Rough figures, taken from calculations and perturbed at random.

This section concerns a V<sub>Zr</sub>-H<sub>i</sub> pair in baddeleyite (ZrO<sub>2</sub>), whose metastable E<sub>c</sub> − ε(2−/3−) in approximate DFT-HSE06 is about 3.64 eV.
The approximate HSE06 with spin–orbit coupling value of the VBO (GaAs − In<sub>0.25</sub>Al<sub>0.75</sub>As<sub>0.125</sub>P<sub>0.875</sub>) for GaAs/In0.25Al0.75As0.125P0.875 on GaAs(001) is about 0.7 eV.
For the interfacial work of separation for Mg<sub>3</sub>BN<sub>3</sub> (10-10) on top of SrV<sub>2</sub>O<sub>6</sub> (101), the approximate r²SCAN+rVV10 value is about 1.2 J/m^2.
Entry for Al on Zr's site next to N on O's site in monoclinic ZrO2 (P21/c): approximate DFT-HSE06 metastable E<sub>c</sub> − ε(−/2−) = about 3.1 eV.
Approximate HSE06 with spin–orbit coupling predicts the CBO (GaAs − In<sub>0.625</sub>Al<sub>0.0625</sub>Ga<sub>0.3125</sub>P) for In<sub>0.625</sub>Al<sub>0.0625</sub>Ga<sub>0.3125</sub>P/GaAs on GaAs(001) to be 0.1 eV.
The approximate DFT-HSE06 data give the binding energy (neutral pair from neutral constituents, positive = bound) for a Sr<sub>Hf</sub>-Y<sub>Hf</sub> pair in HfZrO<sub>4</sub> (Pc, #7, alloy with ordered site occupancy) as about 0.38 eV.
Using approximate r²SCAN+rVV10, we find that the work of adhesion W<sub>adh</sub> for rigid separation for the W (110)/1L-GaTe contact is about 1.03 J/m^2.
In the approximate r²SCAN+rVV10 with HSE06 band edges description of PtSe2 on ZrNI (remark: this method failed a lab check: barrier for holes), the VBO (ZrNI − PtSe<sub>2</sub>) is about 0.8 eV.
At the approximate DFT-HSE06 level, the E<sub>c</sub> − ε(2+/+) for a Mg<sub>Ga</sub>-V<sub>Ga</sub> pair in hexagonal GaN (remark: Mg_Ga–v_Ga(+2) can rearrange into a lower defect; the host may rearrange around Mg_Ga–v_Ga(+2); the host may rearrange around Mg_Ga–v_Ga(+1); Mg_Ga–v_Ga can rearrange into a lower defect) is 3.12 eV.
When a Σ3(111) iridium grain boundary with hydrogen segregated to interstitial site 1 is treated with approximate DFT-r2SCAN, the average segregation energy per defect is about -0.65 eV.
